# Machine-learning estimates for real and hypothetical materials (not calculations)

* intermetallic NbRh2 (Cmmm), Nb–Rh exchange defect, charge: 0: ML-r2SCAN antisite pair formation energy (nearby sites) 1.61 eV